Estimated by a model fitted to DFT

Formula, System, Theory, Remark, Result
α-Al2O3, Ge on the Al site paired with interstitial Cr, surrogate HSE06, shallow levels aren't counted, charge transition level (-1/-2) below the conduction band minimum 0.7 eV
polar orthorhombic HfO2, Be_i-O_i pair, ML-predicted HSE06, shallow levels aren't counted, ε(0/-2) measured down from the conduction band edge 1.33 eV
3C-silicon carbide, "vanadium hopping between interstitial positions, neutral charge state", ML-predicted r2SCAN, -, migration barrier 2.56 eV